Pr6Sm3Sb2AsSe9 (R3c) / ML-r²SCAN+rVV10 / elastic constant (C11) 113 GPa
hexagonal ZnZr3Sc3Te2 (P-62m) / ML-r²SCAN / elastic constant (C11) 159 GPa
tetragonal Mg6CIn (P4/mmm) / ML-r²SCAN / elastic constant (C11) 97 GPa
tetragonal ZnAg2Mg3 (P4/mmm) / ML-r²SCAN / elastic constant (C11) 82 GPa
monoclinic TmKP4O12 (C2/c) / ML-r²SCAN / elastic constant (C11) 87 GPa
BaMgCd2GeTe2Se4 (Ama2) / ML-r²SCAN+rVV10 / elastic constant (C11) 58 GPa
orthorhombic Au2P (Pmma) / ML-r²SCAN / elastic constant (C11) 146 GPa
orthorhombic Mo2FeK3O9 (Cmcm) / ML-r²SCAN / elastic constant (C11) 86 GPa
monoclinic Cu8Mn3Ge8SbTe (P2_1/c) / ML-r²SCAN / elastic constant (C11) 134 GPa
monoclinic Mn3Ga2Si3Mo4Ir4 (C2) / ML-r²SCAN / elastic constant (C11) 357 GPa
triclinic C20H44Ti2As4 (P-1) / ML-r²SCAN+rVV10 / elastic constant (C11) 20 GPa
monoclinic Sr8PMn2N8 (C2/m) / ML-r²SCAN / elastic constant (C11) 122 GPa